a-Sn₀.₄₇Zn₀.₃₃Si₀.₂O₁.₆₇
functional: ML-r2SCAN+rVV10
remark: a learned potential made the glass
volumetric mass density: 5.5 g/cc

In(101)/MoSe₂(0001) interface
functional: ML-r2SCAN+rVV10
remark: this method failed a lab check
interface separation energy: 0.4 J/m2

Bi₂GaLi₃(100) slab (space group Ibam, #72)
functional: ML-r2SCAN+rVV10
surface formation energy: 0.5 J/m2

Hg0.25Zn0.75Te/In0.75Al0.25As on InP(001)
functional: ML-HSE06 + spin-orbit coupling
remark: this method failed a lab check
valence band lineup (Hg₀.₂₅Zn₀.₇₅Te measured from In₀.₇₅Al₀.₂₅As): 0.4 eV

Ba5C2N6 (space group P212121)
functional: ML-r2SCAN meta-GGA
r2SCAN electronic dielectric constant: 4.5

AlGa₂LiSi₆(001) slab (space group Pmma, #51)
functional: ML-r2SCAN meta-GGA
vacuum work function: 3.8 eV

GeO₄Ta (space group I4₁md, #109), neutral V_O defect, μ_O at the O-rich limit
functional: ML-r2SCAN meta-GGA
E_f: 4.4 eV

Li₅PaS₅ (space group C2/m, #12)
functional: ML-r2SCAN meta-GGA
static k value: 15

Cu₄GeMn₃O₂₄Sr₁₂ (space group Pc, #7)
functional: ML-r2SCAN+U
rigidity modulus: 62 GPa

Cd(101̄0) contact to 1L-GaTe
functional: ML-r2SCAN+rVV10 with HSE06 band edges
remark: this method failed a lab check
Schottky barrier Φn: 0.5 eV

Be₃Co (space group I4/mmm, #139), pair of Be_Co and Co_Be antisite defects, charge: 0
functional: ML-r2SCAN meta-GGA
defect formation energy E_form of a closely spaced antisite pair: 0.7 eV

Be₂La₂O₇Si (space group P4̄2₁m, #113)
functional: ML-HSE06 hybrid DFT
estimated band gap Eg: 6.5 eV

amorphous Cu63Hf37 oxide
functional: ML-r2SCAN with HSE06's shift
remark: a learned potential made the glass; this method failed a lab check
estimated Tauc-plot optical bandgap: 3.8 eV

Pnma GaO2H(100) on R-3m CdCl2(0001)
functional: ML-r2SCAN+rVV10 with HSE06 band edges
valence band lineup (GaO₂H measured from CdCl₂): 0.3 eV

PdZn/CdZnTe₂(110) interface
functional: ML-r2SCAN meta-GGA
interface energy: 0.9 J/m2

AlInTeSe2 (space group R-3m)
functional: ML-HSE06 hybrid DFT
estimated band gap Eg: 1.1 eV

As₃Ga₄Sb (space group P4̄3m, #215), O_As defect
functional: ML-r2SCAN+rVV10 with HSE06 band edges
remark: further charges may be stable
ε(0/-) − Ev: 0.6 eV

KO₂Sc (space group R3̄m, #166), neutral V_O defect, μ_O at the O-rich limit
functional: ML-r2SCAN meta-GGA
E_f: 7.2 eV

stack with a mixed oxide of vanadium (75%) and dysprosium (25%) between amorphous SiO₂ and amorphous HfO₂
functional: ML-r2SCAN meta-GGA
remark: a learned potential made the glass; this method failed a lab check; the HfO2 is largely crystalline
threshold-voltage change (ΔVTH): -0.21 V

Ge₂Se₃Te₃Zn₂ (space group P3̄1m, #162)
functional: ML-GW (G0W0 from r2SCAN)
estimated band gap Eg: 0.5 eV

CaSn₅Ta₉W₃(100) slab (space group P4₂, #77)
functional: ML-r2SCAN meta-GGA
vacuum work function: 3.8 eV

YInO₃–PbSnO₃ heterointerface grown on Ba₀.₅Ca₀.₅ZrO₃(001)
functional: an ML model of a dielectric-dependent hybrid + spin-orbit coupling
remark: this method failed a lab check
conduction band lineup (PbSnO₃ measured from YInO₃): -1.2 eV

Sn2Co3O5 (space group Pc)
functional: ML-r2SCAN+U
estimated band gap Eg: 0.3 eV

Al₇GaO₁₂ (space group R3̄, #148), V_O defect
functional: ML-HSE06 hybrid DFT
remark: further charges may be stable
ε(+/0) − Ev: 4.0 eV